Approximate values from a learned model for known or invented materials (not calculations):

Within ML-r2SCAN+rVV10, Y2N (R-3m) is found to have a reflectivity at the dip of 21 %.
Ti4Mo3In (P4/mmm) was studied in ML-r²SCAN, where its reflectivity at the dip equals 52 %.
Within ML-r²SCAN, Hf3Fe4Ge4S (Cmm2) is found to have a reflectivity at the dip of 45 %.
La2Pd4InSn (P-3m1) was studied in ML-r²SCAN, where its reflectivity at the dip equals 32 %.
Within ML-r²SCAN, LaRh2Bi (I4/mmm) is found to have a reflectivity at the dip of 44 %.
La9Al6Zn15Cu3Ag (Cmmm) was studied in ML-r²SCAN, where its reflectivity at the dip equals 57 %.
Within ML-r²SCAN, CaCdPd2Ge2 (P-3m1) is found to have a reflectivity at the dip of 35 %.
La5Lu3B2S10 (R3m) was studied in ML-r²SCAN, where its reflectivity at the dip equals 15 %.
Within ML-r²SCAN, Sc3RhIn3Ge2 (P-62m) is found to have a reflectivity at the dip of 47 %.
TaVNiCu (Pmmm) was studied in ML-r²SCAN, where its reflectivity at the dip equals 49 %.
Within ML-r²SCAN, MnZnAl2 (I-4m2) is found to have a reflectivity at the dip of 53 %.
Ca4AgZn3 (R-3m) was studied in ML-r²SCAN, where its reflectivity at the dip equals 43 %.
Within ML-r2SCAN+U+rVV10, RbPu2F8 (C2/m) is found to have a reflectivity at the dip of 6 %.
In3Pd3Pt4Rh2F3 (Cm) was studied in ML-r²SCAN, where its reflectivity at the dip equals 47 %.
Within ML-r²SCAN, Y6Al6CrNiRh4 (Pm) is found to have a reflectivity at the dip of 49 %.
Y6RuAs5 (C2/m) was studied in ML-r2SCAN+rVV10, where its reflectivity at the dip equals 34 %.